C$_{22}$H$_{15}$Cl$_2$O$_6$P (P1) was studied in ML-r²SCAN+rVV10, where its electron effective mass m* equals 10.2 mₑ.
Within ML-r²SCAN+U, La$_3$Y$_3$U$_2$Sn$_4$O$_{18}$ (C2) is found to have an electron effective mass m* of 7.8 mₑ.
LiVO$_3$ (lithium metavanadate) (R-3) was studied in ML-r²SCAN+U+rVV10, where its electron effective mass m* equals 6.4 mₑ.
Ca3PbCl8 (I4/mmm) was studied in ML-r²SCAN+rVV10, where its electron effective mass m* equals 1.17 mₑ.
La7Nb3W4O30 (P-1) was studied in ML-r2SCAN, where its electron effective mass m* equals 8.4 mₑ.
Within ML-r²SCAN+rVV10, PtBr4 (C2/m) is found to have an electron effective mass m* of 1.40 mₑ.
PbHgBr$_2$ (R-3m) was studied in ML-r²SCAN+rVV10, where its electron effective mass m* equals 0.35 mₑ.
C20H20N10CuO2S4 (P-1) was studied in ML-r²SCAN+rVV10, where its electron effective mass m* equals 23.2 mₑ.
Within ML-r2SCAN, TaVIr2Ge2 (Pm) is found to have an electron effective mass m* of 0.34 mₑ.
Ag$_2$FeBr$_4$ (I-42m) was studied in ML-r²SCAN+U+rVV10, where its electron effective mass m* equals 0.37 mₑ.
Within ML-r²SCAN+U, NiMoO$_4$ (nickel(II) molybdate) (P2$_1$/c) is found to have an electron effective mass m* of 6.5 mₑ.
Within ML-r²SCAN+U, CaV$_3$O$_6$ (P2$_1$/c) is found to have an electron effective mass m* of 7.0 mₑ.
Within ML-r²SCAN+U, NaCuFe(PO$_4$)$_2$ (P2$_1$/c) is found to have an electron effective mass m* of 28 mₑ.
Within ML-r2SCAN, ScAgCr$_2$O$_8$ (I-4m2) is found to have an electron effective mass m* of 1.30 mₑ.
Within ML-r2SCAN, RbBa$_2$Ga$_2$F$_{11}$ (I4/mmm) is found to have an electron effective mass m* of 0.57 mₑ.
CdSbSe$_2$Cl (Pnma) was studied in ML-r²SCAN+rVV10, where its electron effective mass m* equals 0.37 mₑ.